crystal	space group	system	functional	median lifetime (heat carriers) [ps]
BaSr4Te5	Immm	at 300 K	ML-r2SCAN+rVV10	17.9
MnGa2Se2S2	Pna21	at 300 K	ML-r2SCAN+rVV10	47
AgMgAsO$_4$	Pm	temp. 300 K	ML-r²SCAN	2.87
Ca3GeO	I4/mmm	at 300 K	ML-r2SCAN+rVV10	3.20
Na$_2$PtN$_2$	P-3m1	temp. 300 K	ML-r²SCAN	10.7
Tl$_2$C$_2$O$_4$ (thallium(I) oxalate)	P2$_1$/c	temp. 300 K	ML-r²SCAN	5.5
KAgNdNbO$_5$	P4/nmm	temp. 300 K	ML-r²SCAN	5.0
K$_8$Bi$_2$Po	Immm	temp. 300 K	ML-r2SCAN+rVV10	6.4
LiAlCr$_4$Se$_8$	F-43m	temp. 300 K	ML-r²SCAN	49
Ca3YPdO6	Cm	at 300 K	ML-r²SCAN	3.84
C$_{12}$H$_{11}$NO$_4$	P-1	temp. 300 K	ML-r²SCAN	3.95
TlAu2InTe4	I222	at 300 K	ML-r²SCAN	8.6